Approximate values from a learned model for possibly hypothetical materials (not calculations)

amorphous Mo58Zr29W13 | ML-r2SCAN meta-GGA (remark: a learned potential made the glass) | density: 9.72 g/cc
hexagonal GaS(0001)/β-TeO3(01-12) | ML-r2SCAN+rVV10 with HSE06 band edges | valence band lineup (film measured from the substrate): 2.81 eV
Li2AgN in #160 | ML-r2SCAN+rVV10 | estimated band gap: 0.05 eV
1L-HfS2 supported on WSi2(110) | ML-r2SCAN+rVV10 with HSE06 band edges (remark: this method failed a lab check) | n-type SBH: 0.30 eV